Estimated by a model fitted to DFT

Fd-3m HfW2(100) on Fm-3m Pt(111) was studied in ML-r2SCAN+rVV10, where its work of separation W$_{sep}$ equals 6.35 J m-2. Within ML-r2SCAN+rVV10, monoclinic HfZrO$_4$ (001) [ferroelectric hafnia (100)] with an orthorhombic TiSi (210) overlayer (remark: this method failed a lab check: work of separation) is found to have a work of separation W$_{sep}$ of 1.9 J m-2. Within ML-r2SCAN+rVV10, cubic CdS (110) with a Chevrel-phase Mo$_3$Te$_4$ (01$\bar{1}$2) overlayer (remark: this method failed a lab check: work of separation) is found to have a work of separation W$_{sep}$ of 0.37 J m-2. Within ML-r2SCAN+rVV10, trigonal BaMg$_2$Bi$_2$ (10$\bar{1}$1) with a rhombohedral Ga$_3$PO$_7$ (11$\bar{2}$0) overlayer is found to have a work of separation W$_{sep}$ of 2.05 J m-2. Within ML-r2SCAN+rVV10, rhombohedral RbTmS$_2$ (10$\bar{1}$4) with a tetragonal HfSiS (001) overlayer (remark: this method failed a lab check: work of separation) is found to have a work of separation W$_{sep}$ of 0.39 J m-2. Within ML-r2SCAN+rVV10, hexagonal CrSi$_2$ (10$\bar{1}$0) with a delafossite PtCoO$_2$ (01$\bar{1}$2) overlayer (remark: this method failed a lab check: work of separation) is found to have a work of separation W$_{sep}$ of 2.85 J m-2. Within ML-r2SCAN+rVV10, R-3m Y2C(0001) on R-3c LaAlO3(01-12) (remark: this method failed a lab check: work of separation) is found to have a work of separation W$_{sep}$ of 1.3 J m-2. Within ML-r2SCAN+rVV10, calcium ferrite-type SrIn$_2$O$_4$ (001) with an antifluorite Rh$_2$P (110) overlayer (remark: this method failed a lab check: work of separation) is found to have a work of separation W$_{sep}$ of 1.36 J m-2. Within ML-r2SCAN+rVV10, hexagonal SrAs (10$\bar{1}$0) with a tetragonal Hf$_2$Si (101) overlayer (remark: this method failed a lab check: work of separation) is found to have a work of separation W$_{sep}$ of 2.05 J m-2. Within ML-r2SCAN+rVV10, cubic antiperovskite K$_3$OI (100) with a cubic MgSe (100) overlayer is found to have a work of separation W$_{sep}$ of 1.12 J m-2. InSe (0001) (P6$_3$/mmc) with a β-ThCl$_4$ (101) overlayer was studied in ML-r2SCAN+rVV10, where its work of separation W$_{sep}$ equals 0.17 J m-2. P63/mmc Tm(0001) on Pnnm Ti2Se(110) was studied in ML-r2SCAN+rVV10, where its work of separation W$_{sep}$ equals 2.86 J m-2.